Estimated by a model fitted to DFT

Formula, Case, Theory, Remark, +1/0 transition level relative to the CBM (downward) [eV]
3C-SiC, O_Si-Sc_C complex, ML-estimated HSE06, shallow levels aren't counted, 0.95